Predictions of a model fitted to DFT for possibly hypothetical materials

crystal  symmetry  system  functional  remark  result
Na in Ag at 450 K  -  -  ML-r²SCAN  -  Gibbs energy of GB segregation -0.3 eV
TiTe₂/monolayer GeS contact  -  -  ML-r2SCAN+rVV10  -  Wad (unrelaxed) 0.3 J/m²
Al (001) on top of VB (111)  -  -  ML-r2SCAN+rVV10  this method failed a lab check  interface separation energy 3.4 J/m²
GaMo₃Si₅ (01-12) surface  No. 154  -  ML-r²SCAN  -  F adsorption energy (r2SCAN) -1.3 eV
iridium(IV) selenide  No. 166  -  ML-r2SCAN+D4  -  formation energy from the elements -0.3 eV per atom
ordered ZnSe₀.₂₅S₀.₇₅  No. 31  -  ML-r2SCAN and r2SCAN+rVV10  -  electronic contribution to the dielectric constant 5.6
Al₃MnBa₂  No. 194  -  ML-r²SCAN  -  modulus of rigidity 27 GPa
interface of β-Al₀.₅In₀.₂₅Ga₁.₂₅O₃ with β-(AlₓGa₁₋ₓ)₂O₃ (x = 0.75) grown on β-Al₀.₅In₀.₂₅Ga₁.₂₅O₃(010)  -  -  an ML model of a dielectric-dependent hybrid + spin-orbit coupling  this method failed a lab check  valence band offset ΔEv (positive if lower in β-Al₁.₅Ga₀.₅O₃) 0.2 eV
NbTi₃N₂P₂  No. 156  -  ML-r²SCAN  -  formation energy from the elements -1.5 eV per atom
tetragonal FeNi (101)/cubic Lu₂Sn₂O₇ (110) interface  -  -  ML-r2SCAN+rVV10 with HSE06 band edges  this method failed a lab check  n-type barrier height 1.2 eV
CuMn₉Zr₃CsO₁₇  No. 12  -  ML-r2SCAN+U  -  estimated VBM–CBM gap 1.0 eV
largely disordered AuTi–a-HfO₂ interface  -  -  ML-r²SCAN  a learned potential made the glass  W_sep (unrelaxed) 3.3 J/m²
V₁₆PtBi₁₅O₆₄  No. 119  -  ML-r2SCANh  -  electronic contribution to the dielectric constant 5.1
GaOHF₂  No. 62  -  ML-r²SCAN  -  electronic contribution to the dielectric constant 2.5
lithium aluminum disulfide  No. 122  temperature: 300  ML-r2SCAN+rVV10  -  lattice contribution to the thermal conductivity at 300 K (directional average, single isotope per element, r2SCAN + BTE) 20 W m⁻¹ K⁻¹
SnZrOsO₆  No. 38  -  ML-r²SCAN  -  formation energy from the elements -2.1 eV per atom